Surrogate-model predictions

compound; symmetry; system; method; result
m-ZrO2; -; Ge on the Zr site complexed with In on the Zr site (Ge_Zr–In_Zr); ML-estimated DFT-HSE06; pairing energy for Ge_Zr (q = +1) + In_Zr (q = 0) -> (Ge_Zr-In_Zr) (q = +1) (positive if bound) 0.42 eV
4H-SiC; P63mc, No. 186; Ge on the Si site complexed with Ni in an interstitial position (Ge_Si–Ni_i); ML-estimated DFT-HSE06; pairing energy for Fermi energy at the conduction band edge (positive if bound) 0.07 eV